Machine-learning estimates

formula  space group  case  method  remark  result
Bi2InGaO6  P21/c  -  ML-HSE  -  enthalpy of formation -1.4 eV atom⁻¹
HfSe2 monolayer/In(001) interface  -  -  ML-r2SCAN+rVV10 with HSE06 band edges  this method failed a lab check  n-type barrier height 0.2 eV
CdSr11Bi4O16F4  P422  -  ML-r²SCAN  -  electronic part of the relative permittivity (ε_el) 3.9
amorphous Mg53La44Hf3 oxide  -  -  ML-r2SCAN+rVV10  a learned potential made the glass  formation energy -3.3 eV atom⁻¹
Bi3Ge3O11  Pn-3  V_Ge^{×} defect, Ge-rich chemical potentials  ML-r²SCAN  -  energy of formation 7.6 eV
InBi on ZnO(0001)  -  -  ML-r²SCAN  -  γ_int 0.8 J m⁻²
SnF4(001)/tetragonal GeO2(110)  -  -  ML-r2SCAN+rVV10 with HSE06 band edges  -  VBO (SnF4 relative to GeO2) -2.5 eV
InSb0.0625As0.9375–InSb0.25As0.75 heterointerface (substrate: GaSb(001))  -  -  ML-HSE06 with spin–orbit coupling  this method failed a lab check  VBO (InAs0.9375Sb0.0625 relative to InAs0.75Sb0.25) -0.2 eV
NiAs3O9  P-3c1  -  ML-r²SCAN  without LO-TO splitting  highest phonon wavenumber at q = 0 (without LO–TO splitting) 795 cm⁻¹
Mg4GeS5  Cmc21  -  ML-r2SCAN, quasi-harmonic to first order  -  r2SCAN-calculated average linear thermal expansivity at room temperature 7 10⁻⁶/K
Sn2Te3  P4/nmm  -  ML-r2SCAN+rVV10  -  Drude plasma frequency 3.7 eV
WSSe monolayer (Se side down)/Co(10-10) interface  -  -  ML-r2SCAN+rVV10  -  work of adhesion W_adh for rigid separation 0.9 J m⁻²